Estimated by a model fitted to DFT

Compound & Space group & Case & Method & Remark & Result \\
\hline
HfO$_2$ & P2$_1$/c, no. 14 & vacancy-mediated indium diffusion on the hafnium sublattice, monoclinic, q=-5 & ML-estimated r²SCAN & - & migration barrier 2.27 eV \\
corundum (Al$_2$O$_3$) & - & Sn$_{\mathrm{Al}}$–Zr$_{\mathrm{Al}}$ & ML-HSE06 & shallow levels aren't counted & transition level above valence band (+2/0) 4.81 eV \\